Calculated results with some random noise added

Calculations on a pair made of Hf-site Ti and Hf-site Sc in polar orthorhombic hafnium oxide [Pca2_1, No. 29] with approximate HSE06 (remark: the host may rearrange around Sc_Hf–Ti_Hf(+1); the host may rearrange around Sc_Hf–Ti_Hf(+2)) yield a (+2/+1) charge transition level above the VBM of -0.07 eV. With approximate HSE06, we obtain for a pair made of Ga-site Si and O-site C in monoclinic gallium oxide a (0/-1) charge transition level above the VBM of 3.47 eV.